Ra3Hf2O7 (space group Ccce)
functional: ML-HSE06 hybrid DFT
ε∞: 4.02

monoclinic AuNb(PO4)2 (space group C2/m)
functional: ML-r2SCAN meta-GGA
effective hole mass: 11.9 m_e

cubic SbP3N6 (space group P-43m)
functional: ML-r2SCAN+rVV10
effective hole mass: 1.92 m_e

RbSc(SeO3)2 (space group R-3), (01-12) surface
functional: an ML model of the study of adsorption in HSE06+D4 (starting from r2SCAN's structures)
ΔE_ads(CO) at the HSE06-D4 level: -0.35 eV